{"formula": "Ba12 In1 Ir1 O21 Zr3", "sg": "Pmc21, no. 26", "xc": "ML-r2SCAN", "remark": "without LO-TO splitting", "highest zone-center phonon frequency [cm-1]": 667}
{"formula": "Gd1 O2 Sc1 Te1", "sg": "P21/m, no. 11", "xc": "ML-r2SCAN", "remark": "without LO-TO splitting", "highest zone-center phonon frequency [cm-1]": 563}
{"formula": "Bi2NiGeO6", "sg": "R3", "xc": "ML-r2SCAN", "remark": "without LO-TO splitting", "highest zone-center phonon frequency [cm-1]": 664}
{"formula": "S4 Se3 Te1 Ti4", "sg": "R-3m, no. 166", "xc": "ML-r2SCAN", "remark": "without LO-TO splitting", "highest zone-center phonon frequency [cm-1]": 366}
{"formula": "O8 P2 Ru1 Sr1", "sg": "C2/m, no. 12", "xc": "ML-r2SCAN", "remark": "without LO-TO splitting", "highest zone-center phonon frequency [cm-1]": 1168}
{"formula": "Ag1 As2 Tb1", "sg": "Pnma, no. 62", "xc": "ML-r2SCAN", "remark": "without LO-TO splitting", "highest zone-center phonon frequency [cm-1]": 214}
{"formula": "BaRuF5", "sg": "P212121", "xc": "ML-r²SCAN+U", "remark": "without LO-TO splitting", "highest zone-center phonon frequency [cm-1]": 594}
{"formula": "I1 O2", "sg": "P21/c, no. 14", "xc": "ML-r²SCAN+rVV10", "remark": "without LO-TO splitting", "highest zone-center phonon frequency [cm-1]": 780}
{"formula": "Ba3 Ge3 O12 Y2", "sg": "Ia-3d, no. 230", "xc": "ML-r2SCAN", "remark": "without LO-TO splitting", "highest zone-center phonon frequency [cm-1]": 768}
{"formula": "O3 Rb1 Sc12", "sg": "P3, no. 143", "xc": "ML-r2SCAN", "remark": "without LO-TO splitting", "highest zone-center phonon frequency [cm-1]": 435}
{"formula": "Ag3 As4 Na3 O14", "sg": "Pba2, no. 32", "xc": "ML-r2SCAN", "remark": "without LO-TO splitting", "highest zone-center phonon frequency [cm-1]": 903}
{"formula": "In5 La1 Rh1", "sg": "P4/mmm, no. 123", "xc": "ML-r2SCAN", "remark": "without LO-TO splitting", "highest zone-center phonon frequency [cm-1]": 178}